Neural-network predictions for known or invented materials (not simulated directly):

[ML-r2SCAN meta-GGA] SnMo2 (space group Fd-3m), neutral Sn vacancy, Sn-rich: formation energy = 2.4 eV
[ML-HSE06, on the structure from r2SCAN] SrTl3V3Mo2O12 (space group P-1): electronic permittivity = 5.7
[ML-r2SCAN meta-GGA] Hf3Ti9Sb4Te8 (space group P63/mmc): bulk modulus = 85 GPa
[ML-r2SCAN+rVV10 with HSE06 band edges] Pm-3m CuAu3(100) on Pnma Sr2Si(100), fit 2 (remark: this method failed a lab check): electron barrier = 0.4 eV
[an ML model of an optimally tuned hybrid with spin-orbit coupling] K2Hf2O5 (space group C2/m): estimated band gap = 6.8 eV
[ML-r2SCAN meta-GGA] HfO2/PtSb interface (remark: a learned potential made the glass): unrelaxed work of separation = 0.2 J/m²
[ML-r2SCAN meta-GGA] Fe3Ni24AlSi4 (221) (space group Pm-3m): surface energy = 2.3 J/m2
[an ML model of a dielectric-dependent hybrid + spin-orbit coupling] NaSbO3/KTa0.5Nb0.5O3 on LaGaO3(001) (remark: this method failed a lab check): hole barrier from the first layer into the second = -0.7 eV